Machine-learning estimates, not calculations

ML-r²SCAN+rVV10 predicts that a Fm-3m Co(110)/P-4m2 Ga2AsP(112) [zincblende (110)] junction (remark: this method failed a lab check: work of separation) has a work per unit area to separate the interface into two free surfaces of 2.4 J/m2. ML-r²SCAN+rVV10 gives a P63/mmc Ti2GaN(0001)/Fm-3m Rb2Se(110) junction (remark: this method failed a lab check: work of separation) a work per unit area to separate the interface into two free surfaces of 1 J/m2. ML-r²SCAN+rVV10 gives Pm-3m MgAu(110) on R-3m KHoS2(10-14) (remark: this method failed a lab check: work of separation) a work per unit area to separate the interface into two free surfaces of 0.8 J/m2. ML-r²SCAN+rVV10 gives a P63/mmc V2GaC(10-10)/Fm-3m Au(110) junction a work per unit area to separate the interface into two free surfaces of 2.4 J/m2. ML-r²SCAN+rVV10 gives a Fd-3m LuIr2(110)/I4/mmm CsAuCl3(112) junction (remark: this method failed a lab check: work of separation) a work per unit area to separate the interface into two free surfaces of 2.6 J/m2. ML-r²SCAN+rVV10 gives Fm-3m HfN(100) on P212121 Rb2S5(001) (remark: this method failed a lab check: work of separation) a work per unit area to separate the interface into two free surfaces of 2.2 J/m2. ML-r²SCAN+rVV10 gives a Fm-3m DyH2(111)/P6/mmm ScB2(10-11) junction a work per unit area to separate the interface into two free surfaces of 2 J/m2. ML-r²SCAN+rVV10 predicts that an I41md NbAs(101)/Cmcm ZrSi(111) junction has a work per unit area to separate the interface into two free surfaces of 2.4 J/m2.